Sb vacancy in InAl3Sb4 (P-43m) was studied in ML-r2SCAN with HSE06 band edges (remark: further charges may be stable), where its transition level above valence band (+1/0) equals 0.6 eV.
Sc15BiSb2Te4Se8 (Pm) was studied in ML-r2SCAN+rVV10, where its plasma frequency equals 2.6 eV.